Estimated by a model fitted to DFT

[ML-estimated r2SCAN+rVV10] Fm-3m CoSi2(110) on Pm-3m MgAg(110): work of separation = 2.34 J/m²